Machine-learning estimates, not calculations

[surrogate r²SCAN+rVV10] tetragonal Ir3Si (110)/monoclinic ZrSe3 (101) (remark: this method failed a lab check: work of separation): W_sep = 2.26 J m⁻²
[surrogate r²SCAN+rVV10] In (101)/spinel-type ZnGa2O4 (001) (remark: this method failed a lab check: a work of adhesion's change between two substrates): W_sep = 0.93 J m⁻²
[surrogate r²SCAN+rVV10] orthorhombic SiSe2 (110)/orthorhombic KAuO2 (010): W_sep = 0.25 J m⁻²
[surrogate r²SCAN+rVV10] tetragonal MoB (001)/rhombohedral Bi (01-12): W_sep = 1.67 J m⁻²
[surrogate r²SCAN+rVV10] Cr (110)/SiC (10−10) (4H type) (remark: this method failed its lab check): W_sep = 3.45 J m⁻²
[surrogate r²SCAN+rVV10] K(110) on B-ended ReB2(0001) (rhenium diboride structure) (remark: this method has passed no lab check, and failed one on pairs that react): W_sep = 1.32 J m⁻²
[surrogate r²SCAN+rVV10] I4/mmm In(001) on P63/mmc TiSe(10-10): W_sep = 0.95 J m⁻²
[surrogate r²SCAN+rVV10] hexagonal YSi2 (10-10)/tetragonal NaMgAs (001) (remark: this method failed a lab check: work of separation): W_sep = 0.46 J m⁻²
[surrogate r²SCAN+rVV10] hexagonal Cd (0001)/Chevrel-phase Mo3Te4 (10-11): W_sep = 0.71 J m⁻²
[surrogate r²SCAN+rVV10] orthorhombic ZrSi (010)/orthorhombic SrSn (001): W_sep = 1.25 J m⁻²
[surrogate r²SCAN+rVV10] Fd-3m ScNi2(110) on P-4m2 InGaAs2(100) [zincblende (110)] (remark: this method failed a lab check: work of separation): W_sep = 2.8 J m⁻²
[surrogate r²SCAN+rVV10] face-centered cubic Pb (100)/hexagonal TaSi2 (0001): W_sep = 1.61 J m⁻²
[surrogate r²SCAN+rVV10] orthorhombic RuB2 (100)/cubic PdCu3 (110): W_sep = 3.54 J m⁻²
[surrogate r²SCAN+rVV10] hexagonal FeSn (0001)/orthorhombic YCrO3 (110) (remark: this method failed a lab check: work of separation): W_sep = 1.77 J m⁻²
[surrogate r²SCAN+rVV10] tetragonal MnGa (001)/cubic TmMg (110): W_sep = 2.84 J m⁻²
[surrogate r²SCAN+rVV10] cubic RbAu (110)/trigonal BaZnO2 (10-12): W_sep = 0.77 J m⁻²